R-3m Sb₂Te₃ (0001) on top of P4₂/nmc ZrO₂ (101) / ML-r2SCAN+rVV10 (remark: this method failed a lab check) / W_sep 0.34 J/m2
non-crystalline Si-La-Al-O-N (cation ratio Si:La:Al = 56:36:8, N/(N+O) = 0.2) / ML-r2SCAN with HSE06's shift (remark: a learned potential made the glass; this method failed a lab check) / predicted Tauc-plot optical bandgap 4.98 eV
AlGaAs (Al fraction 0.5625)/InPSb (Sb fraction 0.3125) heterojunction, (110) orientation, at the in-plane lattice constant of In₀.₂₅Ga₀.₇₅P / ML-HSE06 + spin-orbit coupling (remark: this method failed a lab check) / conduction band offset ΔE_c (positive if lower in the first layer) -0.70 eV
La3Ba on amorphous SiO2 / ML-r2SCAN (remark: a learned potential made the glass) / unrelaxed interfacial separation energy per unit area 2.89 J/m2
MoO3 in P21/c, (102) surface, from the bulk band edges / ML-r2SCAN / VBM depth below vacuum 8.52 eV
Pt3Sn(111) on NaCl(110) (rock salt structure) / ML-r2SCAN+rVV10 with HSE06 band edges / n-type SBH 3.39 eV
cadmium barium telluride (CdBaTe₂) in C2, (20-3) facet / ML-r2SCAN+rVV10 / VBM depth below vacuum 4.95 eV
InAlN (In fraction 0.0625)/AlGaN (Al fraction 0.8125) heterojunction, (0001) orientation, at the in-plane lattice constant of In₀.₁₂₅Ga₀.₈₇₅N / ML-HSE06 + spin-orbit coupling (remark: this method failed a lab check) / valence band offset ΔE_v (positive if lower in the second layer) -0.10 eV